Predictions of a model fitted to DFT:

| Compound | Theory | Remark | Threshold voltage shift [V] |
|---|---|---|---|
| amorphous SiO2/HfO2 with an oxide layer of 75% Ce and 25% Ga | ML-r²SCAN | a learned potential made the glass; this method failed a lab check; the HfO2 is largely crystalline | -0.407 |